LiRaN in Pnma by ML-r2SCAN → dE_g/dP 49 meV/GPa
BiGa₁₁Th₄ in I4/mmm, No. 139 by ML-r2SCAN → Young's modulus (Y) 116 GPa